Approximate values from a learned model for possibly hypothetical materials (not first-principles results):

Formula; Space group; Functional; Energy of formation [eV/atom]
trigonal NaRh₆Ga₄; P-31m; ML-r2SCAN; -0.48